Rough figures, taken from calculations and perturbed at random.

As for Fe interstitial migration in GaInO₄Zn (P2/m, No. 10, ordered crystalline, 3+ charge state, unpaired electrons: 5), the migration barrier E_m in the [0 1 0] direction with approximate DFT (r2SCAN) comes out at about 1.32 eV.
Using approximate hybrid DFT (HSE06), we find that the binding energy for neutral defects (positive if bound) for Ga-site Ge next to Ga-site Cd in GaN is 3.41 eV.
The entry for cubic Al(100) on orthorhombic FeB(210) records the approximate r²SCAN+rVV10 ideal work of separation as 2.9 J m-2.
The value we adopt for the approximate r²SCAN+rVV10 work of separation without relaxation of monolayer SnO supported on VS₂ is 0.25 J m-2.
Evaluating the transition level ε(+/0) measured down from the CBM for Sn-site In next to O-site F in tetragonal rutile O₂Sn with approximate hybrid DFT (HSE06) gives 2.1 eV.
The predicted binding energy for Al_Hf (q = -1) + N_O (q = -1) ⇌ (Al_Hf-N_O) (q = -2) (positive if bound) for O-site N next to Hf-site Al in ferroelectric orthorhombic HfO₂, using approximate hybrid DFT (HSE06), is -0.4 eV.
Approximate DFT (r2SCAN) | La on Hf's site next to a vacancy of O in monoclinic HfO2 (P21/c) | lowest energy found relative to the nearest-neighbour configuration for defects 4.28 Å apart in charge state +1 | about 1.09 eV
System: Si-site Ga next to O-site C in quartz (O₂Si) (P3₂21, No. 154) (remark: C_O–Ga_Si(+3) can rearrange into a lower defect; C_O–Ga_Si(+3) may not be converged; C_O–Ga_Si can rearrange into a lower defect; the host may rearrange around C_O–Ga_Si(+3)); functional: approximate hybrid DFT (HSE06); metastable transition level ε(3+/2+) measured from the VBM: 3.06 eV.
